According to ML-r²SCAN+rVV10, YIr2 (110) [Fd-3m] with a Cr2AlC (0001) [P63/mmc] overlayer, lattice match 3 (remark: this method failed a lab check) has an interface separation energy of 4.97 J/m^2.
According to ML-r²SCAN+rVV10, Bi4Ge3O12 (100) [I-43d] with a KMgF3 (100) [Pm-3m] overlayer (remark: this method failed a lab check) has an interface separation energy of 0.65 J/m^2.
At the ML-r²SCAN+rVV10 level, RbTbS2 (10-14) [R-3m] with a NdPt2 (100) [Fd-3m] overlayer (remark: this method failed a lab check) shows an interface separation energy of 1.23 J/m^2.
At the ML-r²SCAN+rVV10 level, InGaP2 (112) [P-4m2] [zincblende (110)] with a RbO (011) [Immm] overlayer (remark: this method failed a lab check) shows an interface separation energy of 0.30 J/m^2.
According to ML-r²SCAN+rVV10, LaBi (100) [Fm-3m] with a Fe4N (110) [Pm-3m] overlayer (remark: this method failed a lab check) has an interface separation energy of 2.12 J/m^2.
At the ML-r²SCAN+rVV10 level, MoO3 (100) [Pnma] with a Pt (111) [Fm-3m] overlayer (remark: this method failed a lab check) shows an interface separation energy of 0.66 J/m^2.
According to ML-r²SCAN+rVV10, Rb2PtCl6 (111) [Fm-3m] with a HfIr3 (111) [Pm-3m] overlayer (remark: this method failed a lab check) has an interface separation energy of 1.10 J/m^2.
At the ML-r²SCAN+rVV10 level, P63/m Nb3Te4(10-10) on P63mc GaN(11-20) (remark: this method failed a lab check) shows an interface separation energy of 1.23 J/m^2.
At the ML-r²SCAN+rVV10 level, BeS (110) [F-43m] with a Ba2ZnSb2 (010) [Ibam] overlayer (remark: this method failed a lab check) shows an interface separation energy of 0.37 J/m^2.
At the ML-r²SCAN+rVV10 level, I4/mmm Ba3In2O6(001) on P2/c Lu2WO6(100) (remark: this method failed a lab check) shows an interface separation energy of 1.49 J/m^2.
According to ML-r²SCAN+rVV10, Pt2Si (101) [I4/mmm] with a TaNi3 (100) [Pmmn] overlayer (remark: this method failed a lab check) has an interface separation energy of 3.51 J/m^2.
According to ML-r²SCAN+rVV10, ZnS (0001)A [P63mc] [4H polytype] with a PtSe2 (0001) [P-3m1] overlayer (remark: this method failed a lab check) has an interface separation energy of 0.28 J/m^2.